* LaYIn2Ni8 (R3m): ML-r2SCAN ω_p 2.6 eV
* hexagonal cadmium(0001) on top of triclinic Bi4O7(010): ML-r2SCAN+rVV10 with HSE06 band edges (remark: this method failed a lab check) n-type SBH 0.5 eV
* Ga2 N3 Si1 (Pnnm, orthorhombic), (211) surface plane, from the bulk band edges: ML-r2SCAN E_vac − E_VBM 5.9 eV
* Ag2 Cd1 Ge1 S2 Se2 (C2, monoclinic), vacancy on the Ag sublattice (VAg), optimal growth conditions for forming the defect: ML-r2SCAN+rVV10 with HSE06 band edges (remark: further charges may be stable) midgap formation energy 0.3 eV